Output of a DFT surrogate for possibly hypothetical materials (not simulated directly).

Within ML-r²SCAN, Ta6FeZn5 (Cmmm) is found to have a Poisson's ratio of 0.348.
In₆MgGe₂Te₁₄ (P3, no. 143) was studied in ML-r²SCAN, where its Poisson's ratio equals 0.256.
tin niobate (SnNb₂O₆) (P3̄1m, no. 162) was studied in ML-r²SCAN, where its Poisson's ratio equals 0.313.
Al24V4Co15Pd5 (P4mm) was studied in ML-r²SCAN, where its Poisson's ratio equals 0.244.
Ca₂PtRhP₂ (Pmc2₁, no. 26) was studied in ML-r²SCAN, where its Poisson's ratio equals 0.308.
Tl7Ge3Bi7C7O39 (C2) was studied in ML-r²SCAN, where its Poisson's ratio equals 0.305.
Within ML-r²SCAN, Cu₂RuO₃ (Pnna, no. 52) is found to have a Poisson's ratio of 0.384.
Within ML-r²SCAN, La₂Bi₂O₇ (Imma, no. 74) is found to have a Poisson's ratio of 0.316.
PtCrZrO₆ (P4₂nm, no. 102) was studied in ML-r²SCAN, where its Poisson's ratio equals 0.339.
SnMoF6 (P-1) was studied in ML-r2SCAN+U, where its Poisson's ratio equals 0.214.
Hf₃Au₄In₇ (C2/m, no. 12) was studied in ML-r²SCAN, where its Poisson's ratio equals 0.356.
Within ML-r²SCAN, Zr6CoBi2 (P-62m) is found to have a Poisson's ratio of 0.263.
Within ML-r²SCAN, ZrTi₃Sb₂As₂ (P3m1, no. 156) is found to have a Poisson's ratio of 0.256.
Within ML-r²SCAN, La₈Ir₂C (C2/m, no. 12) is found to have a Poisson's ratio of 0.306.
Within ML-r²SCAN, Y5Ni4Zn (P4/mmm) is found to have a Poisson's ratio of 0.311.
Co₂TiSi₄O₁₂ (P2₁, no. 4) was studied in ML-r2SCAN+U, where its Poisson's ratio equals 0.249.